compound; method; remark; hole barrier [eV]
Pt3In/Si(110) interface, with segregated Ba; ML-r2SCAN with HSE06 band edges; this method failed a lab check; 0.47
Mo3Ga/diamond(001) interface; ML-r2SCAN with HSE06 band edges; this method failed a lab check; 1.18
ZrH/c-BN(001) interface; ML-r2SCAN with HSE06 band edges; this method failed a lab check; 2.69
ReB2/diamond(001) interface; ML-r2SCAN with HSE06 band edges; this method failed a lab check; 1.00